Estimated by a model fitted to DFT

At the estimated r2SCAN+rVV10 level, La(001) bonded to N-terminated tungsten carbide-structured TaN(0001) (remark: this method has passed no lab check, and failed one on pairs that react) shows an interfacial work of separation of 5.28 J m⁻².